Estimated by a model fitted to DFT

With ML-HSE, we obtain for P on In's site next to interstitial O in InGaZnO4 [P2/m] (an ordered alloy) (remark: shallow levels aren't counted) a transition level (2+/0) above Ev of 1.81 eV.

With ML-estimated HSE, we obtain for F on O's site next to interstitial N in HfZrO4 [Pc] (an ordered alloy) a binding energy Eb for neutral defects (positive if bound) of 3.16 eV.

Calculations on a complex of a Sc dopant on a Zr site and interstitial N in monoclinic zirconium(IV) oxide [P2₁/c] with ML-predicted HSE yield a binding energy Eb for neutral defects (positive if bound) of 2.48 eV.

With ML-HSE, we obtain for a complex of a Ca dopant on a Ga site and a Na dopant on a Ga site in zincblende gallium monophosphide [F-43m] (remark: shallow levels aren't counted) a double acceptor level (1-/2-) above Ev of 0.62 eV.

Calculations on a complex of a Be dopant on a B site and a Ti dopant on a B site in cubic boron nitride [F-43m] with ML-HSE (remark: shallow levels aren't counted) yield an acceptor level (0/1-) above Ev of 4.58 eV.

Calculations on Si on O's site next to interstitial vanadium (V, which isn't a vacancy) in wurtzite ZnO [P63mc] with estimated HSE yield a binding energy Eb for Si_O⁰ + vanadiumᵢ¹⁺ -> (Si_O–vanadiumᵢ)¹⁺ (positive if bound) of 0.86 eV.

Calculations on migration of the Ca_Ge–V_Ge pair in tetragonal germanium(IV) oxide [P4₂/mnm] (rutile, 6- charge state) with ML-r²SCAN yield a migration barrier of 2.52 eV.

Calculations on a complex of a Sn dopant on a Si site and interstitial C in orthorhombic disilicon dinitride oxide [Cmc2₁] with estimated HSE yield a binding energy Eb for Sn_Si⁰ + Cᵢ¹⁻ -> (Sn_Si–Cᵢ)¹⁻ (positive if bound) of 0.85 eV.

Calculations on Lu migration by the interstitial mechanism in ZrSiO4 [I41/amd] (zircon-type, charge +3) with surrogate r²SCAN yield a migration barrier of 0.81 eV.

With ML-predicted HSE, we obtain for Ca on Ga's site next to a vacancy of Ga in β-Ga2O3 [C2/m] a binding energy Eb for neutral defects (positive if bound) of 1.84 eV.

Calculations on Al on Zn's site next to interstitial Be in ZnTe [F-43m] with estimated HSE yield a binding energy Eb for Al_Zn¹⁺ + Beᵢ⁰ -> (Al_Zn–Beᵢ)¹⁺ (positive if bound) of 0.24 eV.

Calculations on a complex of an In dopant on a C site and a Zn dopant on a Si site in 4H-carborundum with estimated HSE (remark: shallow levels aren't counted) yield an acceptor level (0/1-) above Ev of 1.51 eV.